Rough figures, taken from calculations and perturbed at random.

For tetragonal PbTiO<sub>3</sub>(100) covered by SrPd<sub>2</sub>(111) (remark: this method failed a lab check: work of separation), the interfacial work of separation at the approximate r²SCAN+rVV10 level of theory is about 1.9 J/m^2.
With approximate r²SCAN+rVV10 with HSE06 band edges, the valence-band offset (film minus the substrate) for a ZnSb(001)/KBr(100) heterostructure is 2.62 eV.
Entry for a pair made of a C-on-O substitution and an As-on-Si substitution (C<sub>O</sub>–As<sub>Si</sub>) in α-quartz O<sub>2</sub>Si (remark: As_Si–C_O(-3) has rearranged away from the named sites; the host may rearrange around As_Si–C_O(-3); As_Si–C_O(-3) may not be converged; As_Si–C_O can rearrange into a lower defect): approximate DFT (r2SCAN) metastable (2-/3-) triple acceptor level above the valence band = 5.53 eV.
We consider sample 9 of the Si<sub>0.5</sub>Ge<sub>0.5</sub>/amorphous Ti<sub>0.50</sub>(Si,Ge)0.50 junction with Si replaced by C at site 2 of plane 1 (neighbour shell of 1 Ti, 2 Ge and 2 Si), for which the approximate r²SCAN (Ansatz, on VASP's structure) change in electron Schottky barrier height is about 0.13 eV.
Note on a pair made of a Sr-on-Hf substitution and a F-on-O substitution (Sr<sub>Hf</sub>–F<sub>O</sub>) in o-HfO<sub>2</sub> (Pca2<sub>1</sub>): metastable (1-/2-) double acceptor level below the conduction band with approximate hybrid DFT (HSE06) is 0.2 eV.
Estimated interface segregation energy with respect to a bulk-like site in In<sub>0.5</sub>Ga<sub>0.5</sub>As for Ge incorporated on Ga or In sites at the In<sub>0.5</sub>Ga<sub>0.5</sub>As/InP(001) heterojunction interface (1.43×10¹⁴/cm²) (approximate hybrid DFT (HSE06)): 0.0 eV.
Note that the approximate LDA (Quantum ESPRESSO, on a learned potential's structure) segregation energy normalized by the number of defects for the Ru (20-23) grain boundary with O at interstitial site 3 is -0.75 eV.
Going by approximate hybrid DFT (HSE06), the impurity transfer energy from bulk GaAs to bulk Al<sub>0.5</sub>Ga<sub>0.5</sub>As for Cu as an interstitial at the interface of Al0.5Ga0.5As on GaAs(001) (1.56×10¹⁴ per cm²) should be about -0.24 eV.
For N on O's site next to Zr on Ga's site in β-Ga2O3 (C2/m), the pair binding energy (N<sub>O</sub><sup>•</sup> + Zr<sub>Ga</sub><sup>•</sup> ⇌ (N<sub>O</sub>–Zr<sub>Ga</sub>)<sup>••</sup>, positive = bound) expected from approximate hybrid DFT (HSE06) is about -0.73 eV.
Approximate hybrid DFT (HSE06) puts the (3+/0) transition level below the conduction band for a pair made of a Ge-on-In substitution and a C-on-O substitution (Ge<sub>In</sub>–C<sub>O</sub>) in c-In<sub>2</sub>O<sub>3</sub> (remark: at or just beyond a band edge in HSE06) at 0.21 eV.
If approximate hybrid DFT (HSE06) is used for a pair made of a Si-on-Al substitution and a Si-on-Al substitution (Si<sub>Al</sub>–Si<sub>Al</sub>) in wurtzite AlN (P6<sub>3</sub>mc), the resulting pair binding energy (neutral pair from neutral constituents, positive = bound) is 1.29 eV.
What does approximate DFT (r2SCAN) give for the pair binding energy (Si<sub>Zn</sub><sup>••</sup> + Si<sub>Zn</sub><sup>••</sup> ⇌ (Si<sub>Zn</sub>–Si<sub>Zn</sub>)<sup>••••</sup>, positive = bound) of a pair made of a Si-on-Zn substitution and a Si-on-Zn substitution (Si<sub>Zn</sub>–Si<sub>Zn</sub>) in zincite (OZn) (remark: Si_Zn–Si_Zn(+4) may not be converged)? about -2.3 eV.
The approximate r²SCAN+rVV10 result for the unrelaxed W<sub>sep</sub> of 1L MoSe<sub>2</sub> supported on Pt(111) is about 1.5 J/m^2.
